Surrogate-model predictions

estimated r2SCAN+rVV10 predicts that tetragonal FePt(001) on top of cubic Co$_{2}$FeAl(100) has a work of separation W$_{sep}$ of 5.89 J m⁻². estimated r2SCAN+rVV10 gives cubic YZn(100) on top of cubic LaPb$_{3}$(111) a work of separation W$_{sep}$ of 1.96 J m⁻². estimated r2SCAN+rVV10 predicts that a LiGa(111) [Fd-3m]/Tl2PtCl6(111) [Fm-3m] junction (remark: this method failed a lab check: work of separation) has a work of separation W$_{sep}$ of 1.39 J m⁻². estimated r2SCAN+rVV10 gives diamond-type C(111) with a Pt$_{3}$Sn(111) overlayer (remark: this method failed its lab check) a work of separation W$_{sep}$ of 1.41 J m⁻². estimated r2SCAN+rVV10 gives tetragonal Sr$_{4}$P$_{2}$O(101) on top of orthorhombic GeSe(100) a work of separation W$_{sep}$ of 0.96 J m⁻². estimated r2SCAN+rVV10 predicts that tetragonal TaP(101) on top of cubic AuZn(110) has a work of separation W$_{sep}$ of 2.37 J m⁻². estimated r2SCAN+rVV10 gives hexagonal MoTe$_{2}$(0001) on top of orthorhombic Sr$_{2}$PdO$_{3}$(001) a work of separation W$_{sep}$ of 0.4 J m⁻². estimated r2SCAN+rVV10 predicts that orthorhombic W$_{2}$C(010) on top of orthorhombic PdF$_{4}$(010) (remark: this method failed a lab check: work of separation) has a work of separation W$_{sep}$ of 5.64 J m⁻².